# Properties predicted by machine learning for materials that may not exist (not first-principles results)

formula & space group & case & theory & remark & result \\
\hline
hexagonal MgTe (10-10) on zinc-blende AgI (110) & - & - & ML-r2SCAN+rVV10 with HSE06 band edges & - & valence offset (film less substrate) -0.07 eV \\
Pr$_5$Hg$_3$ & Im-3m & - & ML-r²SCAN & - & bulk modulus 46.9 GPa \\
melilite-type Ba$_2$ZnGe$_2$OS$_6$ & - & at T = 300 K & ML-r2SCAN+rVV10 & - & isotopically pure lattice thermal conductivity 2.24 W/(m K) \\
Sc2CoAs & Amm2 & (100) surface & ML-r²SCAN & - & surface energy 1.29 J/m² \\
Sr$_9$Al$_3$Cu$_2$Rh$_2$ & P6/mmm & - & ML-r2SCAN+rVV10 & - & bulk modulus 28.1 GPa \\
CrTi3V8O28 & R-3 & - & ML-r²SCAN & - & hole mass 10.4 m_e \\
a-(Y$_2$O$_3$)$_{0.25}$(SiO$_2$)$_{0.4}$(MgO)$_{0.35}$ & - & - & ML-HSE & a learned potential made the glass & predicted gap with tail states 5.39 eV \\
orthorhombic Ni$_2$Si (001) covered by tetragonal Ba$_2$ZrO$_4$ (001) & - & - & ML-r2SCAN+rVV10 & this method failed a lab check & work of separation 1.56 J/m² \\
Th4Mg7Zr & P41212 & - & ML-r²SCAN & - & bulk modulus 50.3 GPa \\
RuGe2O6 & P-31m & - & ML-r²SCAN & - & formation energy -1.51 eV per atom \\
HfMn$_4$B$_2$ & Cmmm & - & ML-GGA-PBEsol & - & shear modulus 143 GPa \\
MgAu & R-3m & (0001) surface & ML-RPBE & - & surface energy 0.65 J/m² \\
YZnPO & R-3m & magnesium atom occupying an yttrium lattice site & ML-DD-RSH-CAM & further charges may be stable & transition level above valence band (0/-1) 0.01 eV \\
SrNd2CoS5 & I4/mcm & (102) surface, from the bulk band edges & ML-r²SCAN & 4f levels left out & ionization energy 5.15 eV \\
Si3Ge3Te5SeSO5 & P21/c & - & ML-HSE & - & predicted band gap 1.86 eV \\
Sb$_6$H$_{10}$ClN$_3$ & C2/c & - & ML-r2SCAN+rVV10 & - & hole mass 1.33 m_e \\